Q: What does ML-r²SCAN+rVV10 give for Sn(100) on VSi-ended V3Si(001) (A15 structure) (remark: this method failed a lab check)?
A: The W_sep is 2.53 J/m².

Q: What does ML-r²SCAN+rVV10 give for a K (110)/scheelite-type BaWO4 (101) stack (remark: this method failed a lab check)?
A: The W_sep is 0.34 J/m².